The following values are all machine-learning estimates of the named functional's results, rather than calculations or measurements. Some random noise has been added.

Estimated HSE06 predicts the pairwise binding energy for a single Ni adatom next to an adsorbed Ti atom in 1L-MoSe2 (remark: all defects neutral) to be 1.8 eV.
If you need the binding energy (neutral defects, positive means attraction) for Fe on Cd's site next to interstitial Cu in zinc-blende CdTe (F-43m), estimated HSE06 gives 0.52 eV.
Turning to rhombohedral MoB2-structured MoB2 (10-14) coated with Ag (001), with B at 0.89 monolayer coverage at the boundary (remark: this method has passed no lab check, and failed one on pairs that react), the estimated r2SCAN+rVV10 work of separation after relaxation amounts to about 2.4 J m⁻².
This section concerns the Ta–Ga complex (Ta(Ge)–Ga(Ge)) in diamond-cubic Ge, whose binding energy (positive if they attract) (between neutral defects) in estimated HSE06 is 0.41 eV.
With estimated HSE06, the attachment energy (one extra neutral interstitial joining a neutral cluster, positive if bound) for interstitial Pd held at the vacancy-dopant cluster Mg3V in diamond-cubic Ge (Fd-3m) is about 1.8 eV.
Method: estimated r2SCAN; property: interfacial segregation energy; structure: the SrSi/SiGe (110) interface with F at an interstitial site (remark: an idealized interface); value: about -1.52 eV.
For the Eb for neutral pair from neutral constituents (isolated defects minus complex) for an arsenic–tungsten defect pair (AsN–WGa) in gallium(III) nitride, the estimated HSE06 value is 0.01 eV.
Result for an interface holding F at a coverage of 0.74 ML between Cu (111) and B-terminated CuAl2-structured Mo2B (001) (remark: this method has passed no lab check, and failed one on pairs that react), estimated r2SCAN+rVV10 level, work of separation (relaxed, with the impurity staying on whichever surface gives the lower energy): 0.3 J m⁻².
Entry for Sn (100) deposited over 13.5 O atoms per square nanometre on TaN (110) (rock salt type) (remark: not checked against measurements): estimated r2SCAN relaxed work of separation = 0.52 J m⁻².
In this work, the binding energy (positive if they attract) (between neutral defects) for the vacancy-Y pair (v_{O}–Y_{Be}) in wurtzite beryllium oxide (P6₃mc) at the estimated HSE06 level is about 1.3 eV.
The estimated HSE06 result for the pairing energy (isolated defects minus complex) for neutral pair from neutral constituents of the complex formed by gold at the gallium position and indium at the gallium position (Au_Ga–In_Ga) in alpha-GaN is 0.48 eV.
Density functional theory with estimated HSE06 puts the E_bind (neutral defects, energy cost of separating the pair) for a vacancy of Si next to Fe on Si's site in zinc-blende SiGe (F-43m, an ordered alloy) at about 0.7 eV.
[estimated HSE06] The association energy (positive if bound) for neutral defects for the (H_O + As_Al) complex in rhombohedral AlLaO3 (R-3c) is 3.6 eV.
As for an overlayer of Sb (0001) on MnP-structured NiSi (011) with 1.3e15 B atoms per square centimetre at the buried interface (remark: not checked against measurements), the relaxed work of separation (cost per unit area of detaching the film, with the impurity on the more favourable face) with estimated r2SCAN comes out at 0.25 J m⁻².
Estimated r2SCAN | an interface holding 6.9e14 Si atoms per square centimetre between Nb (110) and zircon-structured HfSiO4 (101) (remark: not checked against measurements) | work of separation | about 0.9 J m⁻²
Estimated r2SCAN puts the segregation energy (best interface site versus semiconductor bulk, negative values favour pile-up) for F at an interstitial site at the interface between Ba and SiGe (110) (remark: an idealized interface) at -3.4 eV.
